La13As3S13 (space group P6/m)
functional: ML-r2SCAN, quasi-harmonic to first order
direction-averaged linear expansion coefficient α_L(300 K) computed with the r2SCAN functional: 11 ppm/°C

BiGaO3 (space group P63cm, no. 185)
functional: ML-r2SCAN, quasi-harmonic to first order
direction-averaged linear expansion coefficient α_L(300 K) computed with the r2SCAN functional: 8 ppm/°C

Al2CaCdGa2S8 (space group I-4, no. 82)
functional: ML-r2SCAN, quasi-harmonic to first order
direction-averaged linear expansion coefficient α_L(300 K) computed with the r2SCAN functional: 7 ppm/°C

Ba2La3Si7 (space group P-62m, no. 189)
functional: ML-r2SCAN
α_V/3 at 300 K: 12 ppm/°C

Bi3C14Ta4Ti12 (space group P-4, no. 81)
functional: ML-r2SCAN, quasi-harmonic to first order
direction-averaged linear expansion coefficient α_L(300 K) computed with the r2SCAN functional: 6 ppm/°C

LiCd2GaS4 (space group I-42m)
functional: ML-r2SCAN, quasi-harmonic to first order
direction-averaged linear expansion coefficient α_L(300 K) computed with the r2SCAN functional: 7 ppm/°C

Ag3La6N2 (space group I4/mmm, no. 139)
functional: ML-r2SCAN
α_V/3 at 300 K: 11 ppm/°C

Ir3Tl (space group P63/mmc, no. 194)
functional: ML-r2SCAN, quasi-harmonic to first order
direction-averaged linear expansion coefficient α_L(300 K) computed with the r2SCAN functional: 11 ppm/°C

MoV2W (space group Fm-3m, no. 225)
functional: ML-r2SCAN, quasi-harmonic to first order
direction-averaged linear expansion coefficient α_L(300 K) computed with the r2SCAN functional: 6 ppm/°C

Ag2GeTe4Zn (space group I-42m, no. 121)
functional: ML-r2SCAN+rVV10
α_V/3 at 300 K: 7 ppm/°C

O4Rh2Sr (space group Pnma, no. 62)
functional: ML-r2SCAN, quasi-harmonic to first order
direction-averaged linear expansion coefficient α_L(300 K) computed with the r2SCAN functional: 7 ppm/°C

strontium orthosilicate (space group C2/c, no. 15)
functional: ML-r2SCAN, quasi-harmonic to first order
direction-averaged linear expansion coefficient α_L(300 K) computed with the r2SCAN functional: 11 ppm/°C